Estimates, from a fitted model

Each compound, then its ML-estimated melting temperature [kelvin]
KHoAg2F6 is 980
ScBiI6 is 813
K₀.₈₁Cs₀.₁₉Cl is 978
tellurium(II) bromide (TeBr₂) is 495
orthorhombic YbGaO₃ (space group Pnma) is 2137
Ca₂TeO₄ is 1554
cubic TlI₄ (space group Pa3̄) is 468
HfPt₂ is 2415
InPdCl₅ is 577
calcium sulphite (CaSO₃) is 1172
Pd3K2Se2 is 1007
GaPt₅S is 1391
TiSe₄Br is 791
Ta2Se5 is 1427
MnAlGaTe₄ is 1131
TeBr4 is 451